Estimates for ideal, clean interfaces

According to surrogate r²SCAN+rVV10, a Pd (110)/Nb5Se4 (110) junction has a W_sep of 2.42 J/m2.

At the surrogate r²SCAN+rVV10 level, a Ni3C (10-14)/InGaO3 (10-12) junction (remark: this method failed a lab check: work of separation) shows a W_sep of 1.98 J/m2.

According to surrogate r²SCAN+rVV10, P21/c Ca3WO6(001) on Pnma CaZrO3(001) has a W_sep of 1.59 J/m2.

According to surrogate r²SCAN+rVV10, R-3m CuGaO2(11-20) on P42/mnm ZnF2(100) has a W_sep of 1.18 J/m2.

According to surrogate r²SCAN+rVV10, a K (111)/YNi2 (111) junction has a W_sep of 0.83 J/m2.

According to surrogate r²SCAN+rVV10, Pm-3m LuMg(110) on P63/mmc Tm(0001) has a W_sep of 2.31 J/m2.

At the surrogate r²SCAN+rVV10 level, an AlInAs2 (100) [zincblende (110)]/tetragonal ZrO2 (100) junction shows a W_sep of 0.96 J/m2.

According to surrogate r²SCAN+rVV10, Fd-3m LiGa(111) on Cmcm YSi(010) has a W_sep of 1.6 J/m2.

According to surrogate r²SCAN+rVV10, a LaZn5 (0001)/ScSe (100) junction has a W_sep of 1.36 J/m2.

According to surrogate r²SCAN+rVV10, a hexagonal BN (0001)/MgAl2C2 (0001) junction has a W_sep of 0.32 J/m2.

At the surrogate r²SCAN+rVV10 level, a TaN (11-20) [P-62m]/Sb2Te (0001) junction shows a W_sep of 0.43 J/m2.

According to surrogate r²SCAN+rVV10, Pnma GdScO3(100) on Pnma LaRhO3(001) has a W_sep of 3.04 J/m2.